Surrogate-model predictions

When TaSb2(10-1) [C2/m] on a Pt(100) [Fm-3m] substrate is calculated with ML-estimated r²SCAN+rVV10, the interface separation energy is 2.92 J m-2. We ran ML-estimated r²SCAN+rVV10 on Ta(110) [Im-3m] on a Hf2Ge(112) [I4/mcm] substrate and found that its interface separation energy is 3.91 J m-2. When BiI3(0001) [R-3] on a BaCu4S3(010) [Cmcm] substrate is calculated with ML-estimated r²SCAN+rVV10, the interface separation energy is 0.33 J m-2. We ran ML-estimated r²SCAN+rVV10 on Hf(0001) [P63/mmc] on a LiTl(110) [Pm-3m] substrate and found that its interface separation energy is 2.34 J m-2. When Pm-3m TiRu(110) on I41md NbP(001) is calculated with ML-estimated r²SCAN+rVV10, the interface separation energy is 4.39 J m-2. We ran ML-estimated r²SCAN+rVV10 on C(0001) [P63/mmc] on a LuNiSb(100) [F-43m] substrate (remark: this method failed a lab check: work of separation) and found that its interface separation energy is 0.53 J m-2. We ran ML-estimated r²SCAN+rVV10 on Pa-3 PtP2(110) on C2/m ZnV2O6(201) and found that its interface separation energy is 0.8 J m-2. We ran ML-estimated r²SCAN+rVV10 on CrB4(101) [Pnnm] on a ZrPtGe(100) [Pnma] substrate and found that its interface separation energy is 4.23 J m-2.